Formula, Symmetry, Case, Method, Remark, Result
MgYLa₂, "I4/mmm, No. 139", -, ML-r2SCAN meta-GGA, -, compression modulus 31.7 GPa
Al(110) contact to Al₂TiO₅(010), -, -, ML-r²SCAN+rVV10 with HSE06 band edges, this method failed a lab check, n-type Schottky barrier height 0.44 eV
film of BaHCl(001) on orthorhombic perovskite BaTiO₃(100), -, -, ML-r²SCAN+rVV10 with HSE06 band edges, -, valence band step from the substrate to the film 0.96 eV
AgTi₄C₃, "P6₃/mmc, No. 194", "migration of the C vacancy, path: the easiest", ML-r²SCAN on a learned potential's paths, -, Em 3.09 eV
Sn₁₁As₄, "F4̄3m, No. 216", (100) surface, ML-r2SCAN meta-GGA, -, VBM depth below vacuum 4.63 eV
SrSnO3/CaSnO3 on SrZr0.75Sn0.25O3(001), -, -, an ML model of a dielectric-dependent hybrid+SOC, this method failed a lab check, valence band step from the second layer to the first layer 0.05 eV
GeS₇P₂, "R3̄m, No. 166", -, ML-HSE06+D3, -, estimated band gap 1.72 eV
Si₀.₃₇₅Ge₀.₅₆₂₅Sn₀.₀₆₂₅/MgSeTe (Te content 6.25%) heterojunction grown on Si₀.₆₂₅Ge₀.₃₇₅(001), -, -, ML-HSE06+SOC, this method failed a lab check, conduction band step from the first layer to the second layer 0.18 eV
stack with a mixed oxide of tin (75%) and indium (25%) between amorphous SiO₂ and amorphous HfO₂, -, -, ML-r2SCAN meta-GGA, a learned potential made the glass; this method failed a lab check; the HfO2 is largely crystalline, threshold voltage shift -0.043 V
In₂Mg₂Te₅, "C2, No. 5", -, ML-r2SCAN meta-GGA, -, CBM effective mass 0.236 m0
InCu₃Dy₃, "Cmcm, No. 63", -, ML-r2SCAN meta-GGA, 4f levels left out, estimated band gap 0.00 eV
BaB₂Se₄, "Cccm, No. 66", Se-site Te (Te(Se)), ML-HSE06 hybrid DFT, further charges may be stable, (1+/0) charge transition level above the VBM 0.27 eV
lithium indium selenide, "I4̄2d, No. 122", (001) surface, an ML model of the study of adsorption in HSE06+D4 (starting from r²SCAN+rVV10's structures), -, energy of adsorption of CO from the D4-corrected HSE06 hybrid functional -0.27 eV
stack with a mixed oxide of tin (75%) and europium (25%) between amorphous SiO₂ and amorphous HfO₂, -, -, ML-r2SCAN meta-GGA, a learned potential made the glass; this method failed a lab check; the HfO2 is largely crystalline, threshold voltage shift -0.118 V
Y₂K₅Si₄O₁₃F, "P2₁/m, No. 11", "interstitial H (Hᵢ), at the allowed chemical potentials that minimize its formation energy", ML-r²SCAN with HSE06 band edges, further charges may be stable, formation energy ΔEf with the Fermi level at the center of the bandgap 1.32 eV
NiSi₂(110) contact to ZnSnAs₂(110), -, -, ML-r²SCAN+rVV10 with HSE06 band edges, this method failed a lab check, n-type Schottky barrier height 0.04 eV
InZn₃N₁₉, "Pca2₁, No. 29", -, "ML-r²SCAN, quasi-harmonic to first order", -, mean linear thermal expansion coefficient at 300 K from r2SCAN 23.9 ppm/°C
amorphous Mo77W23 oxide, -, -, ML-r²SCAN with HSE06's shift, a learned potential made the glass; this method failed a lab check, estimated Tauc-plot optical bandgap 3.86 eV
YMgZn3Ga4Au9, P4/mmm, -, ML-r2SCAN meta-GGA, -, estimated band gap 0.00 eV
Al₂InSb₃, "P3m1, No. 156", -, ML-r²SCAN+rVV10, -, average linear thermal expansion coefficient at 300 K 5.0 ppm/°C
TiHf3O8, P3221, "O vacancy, in the growth that favours it most", ML-r²SCAN with HSE06 band edges, further charges may be stable, formation energy ΔEf with the Fermi level at the center of the bandgap -0.89 eV
TiN(001) on SrVO3(110) (cubic perovskite structure), -, -, ML-r²SCAN+rVV10, this method failed a lab check, work of separation (WoS) 1.29 J/m²
bilayer Mg3Ge2O5(OCs)4 (group 185), -, -, ML-r²SCAN+rVV10, this method failed a lab check, interlayer separation energy 0.326 J/m²
Pt₄Cu₉Ca₃O₁₆, "Pmna, No. 53", -, ML-r²SCAN+U, -, formation energy per atom -1.25 eV per atom